Machine-learning estimates for possibly hypothetical materials.

According to ML-r2SCAN, the V3Rh/c-BN(001) interface has an interfacial energy of 3.47 J m-2.

At the ML-r2SCAN level, the PtGe2/BAs(110) interface shows an interfacial energy of 1.15 J m-2.

At the ML-r2SCAN level, the Y3Au2/Ge(100) interface shows an interfacial energy of -1.10 J m-2.

According to ML-r2SCAN, the LaPt2/β-Ga2O3(001) interface has an interfacial energy of -0.95 J m-2.

At the ML-r2SCAN level, VNi2Ga on AlP(001) shows an interfacial energy of 0.65 J m-2.

According to ML-r2SCAN, the Zr2Co/Si(111) interface, with Ge segregated at the interface has an interfacial energy of -0.64 J m-2.

At the ML-r2SCAN level, the HfPt3/InP(110) interface shows an interfacial energy of 1.01 J m-2.

At the ML-r2SCAN level, CaSi on GaAs(110) shows an interfacial energy of -0.55 J m-2.

According to ML-r2SCAN, the Yb/AlN(10-10) interface has an interfacial energy of 1.29 J m-2.

At the ML-r2SCAN level, the Ca5Au3/InGaAs2(001) interface shows an interfacial energy of -1.13 J m-2.

At the ML-r2SCAN level, the LaS/O-terminated diamond(100) interface shows an interfacial energy of -4.23 J m-2.

At the ML-r2SCAN level, the ZrCu5/Si(100) interface shows an interfacial energy of 0.41 J m-2.

At the ML-r2SCAN level, the Sr/InAs(110) interface shows an interfacial energy of -2.93 J m-2.

According to ML-r2SCAN, the ZrB12/GaAs(100) interface has an interfacial energy of 1.57 J m-2.

At the ML-r2SCAN level, MgAg on GaN(000-1) shows an interfacial energy of 1.21 J m-2.

According to ML-r2SCAN, the Pt2Ga3/c-BN(001) interface has an interfacial energy of 4.42 J m-2.

According to ML-r2SCAN, the Ni2B/In2AsP(001) interface has an interfacial energy of 1.10 J m-2.

At the ML-r2SCAN level, the ScRh/H-terminated diamond(111) interface shows an interfacial energy of 0.71 J m-2.

At the ML-r2SCAN level, the Ta2C/Si(110) interface shows an interfacial energy of 1.10 J m-2.

According to ML-r2SCAN, the NbB2/H-terminated diamond(111) interface has an interfacial energy of 1.29 J m-2.

According to ML-r2SCAN, the AuCu/Cd2SeTe(001) interface has an interfacial energy of 0.71 J m-2.

According to ML-r2SCAN, Lu3Si5 on diamond(001) has an interfacial energy of 3.57 J m-2.

At the ML-r2SCAN level, the IrO2/GaSb(100) interface shows an interfacial energy of -2.11 J m-2.

At the ML-r2SCAN level, the NiGe/ZnTe(110) interface shows an interfacial energy of 1.23 J m-2.

At the ML-r2SCAN level, GdSi2 on 4H-SiC(000-1) shows an interfacial energy of 1.50 J m-2.

According to ML-r2SCAN, the V3Sn/GaN(0001) interface has an interfacial energy of 0.75 J m-2.

According to ML-r2SCAN, HfGe on BAs(001) has an interfacial energy of 0.88 J m-2.

At the ML-r2SCAN level, the SrVO3/β-Ga2O3(001) interface shows an interfacial energy of 0.58 J m-2.

According to ML-r2SCAN, the MgIn/CdS(000-1) interface has an interfacial energy of -0.87 J m-2.

According to ML-r2SCAN, TiSi on SiGe(110) has an interfacial energy of 1.42 J m-2.

According to ML-r2SCAN, ScPd3 on β-Ga2O3(-201) has an interfacial energy of -0.67 J m-2.

According to ML-r2SCAN, the YS/CdS(000-1) interface has an interfacial energy of -1.21 J m-2.